Calculated results with some random noise added

At the approximate HSE06 level, F at a site normally held by O next to the C-on-O substitution in monoclinic HfO2 [P21/c] shows an energy lowering upon pairing, C_O(-2) + F_O(+1) → C_O–F_O(-1) of 1.07 eV.